Estimates, from a fitted model

# ML-estimated elastic constant C33 [GPa]; ML-estimated Debye temperature [K]; ML-estimated thermal conductivity [W m⁻¹ K⁻¹]; ML-estimated bulk modulus K [GPa]; ML-estimated highest optical phonon frequency [wavenumbers]
Ga2C3 | 180 489 14 101 1399
Li₉AlN₄ | 150 756 4.6 69 784
SrH₂S₂ | 29 236 3.9 20.8 3087
Pr₀.₆Nd₀.₄AsO₄ | 220 421 3.8 129 849
Tm2FeDy4Ge2 | 110 242 1.3 68 207
Sb₄C₃ | 45 183 9 29.8 934
Mn2Pt (P6422) | 250 319 26 124 245
strontium fluorotitanate | 110 341 2.0 46.1 650
Nb₀.₁₂Ta₀.₈₈Se₂ (P6₃/mmc) | 53 202 4.5 47.7 289
CuSi | 220 431 46 119 383
Si₀.₁Ge₀.₉C | 400 740 130 192 875
FeF₁.₆Cl₀.₄ | 110 364 2.8 77 498
Fe₃CdSb₈O₁₆ | 100 263 1.8 49.1 723
Cd4As2S | 80 188 1.2 53 280
Ba₃Si₅ | 72 274 2.6 33.6 447
Hg₂Al₉Mn₂Sc₃ | 180 404 20 98 362